{"compound": "hexagonal CsErO2 (cesium erbium oxide)", "space_group": "P6_3/mmc", "method": "ML-DFT (r2SCAN)", "integrated IR intensity (strongest peak) [km/mol]": 1948}
{"compound": "Lu2CoYO6", "space_group": "P21/c", "method": "ML-r²SCAN+U and PBEsol+U", "integrated IR intensity (strongest peak) [km/mol]": 1114}
{"compound": "orthorhombic NbSe8P2", "space_group": "Cmce", "method": "ML-r²SCAN+rVV10 and r²SCAN", "integrated IR intensity (strongest peak) [km/mol]": 536}
{"compound": "cubic KZnF3 (potassium zinc trifluoride)", "space_group": "Pm-3m", "method": "ML-DFT (r2SCAN)", "integrated IR intensity (strongest peak) [km/mol]": 509}
{"compound": "triclinic Ca2WO4 (calcium tungsten oxide)", "space_group": "P-1", "method": "ML-DFT (r2SCAN)", "integrated IR intensity (strongest peak) [km/mol]": 885}
{"compound": "monoclinic BaIn2As2 (barium indium arsenide)", "space_group": "P2/m", "method": "ML-r²SCAN+rVV10 and r²SCAN", "integrated IR intensity (strongest peak) [km/mol]": 311}
{"compound": "monoclinic Hg2TiO4 (mercury titanium oxide)", "space_group": "P2/c", "method": "ML-r²SCAN+rVV10 and r²SCAN", "integrated IR intensity (strongest peak) [km/mol]": 1813}
{"compound": "trigonal Np2O2S", "space_group": "P-3m1", "method": "ML-DFT (r2SCAN)", "integrated IR intensity (strongest peak) [km/mol]": 2482}